Machine-learning estimates for possibly hypothetical materials (not simulated directly)

- amorphous Zn-Zr-W-O (cation ratio Zn:Zr:W = 68:22:10): ML-r²SCAN with HSE06's shift (remark: a learned potential made the glass; this method failed a lab check) refractive index at 633 nm 2.069